Estimated by a model fitted to DFT

Within estimated r2SCAN+rVV10, tetragonal Sn(101) grown on orthorhombic InVO₄(010) (remark: this method failed a lab check: work of separation) is found to have an interfacial work of separation of 1.1 J m-2.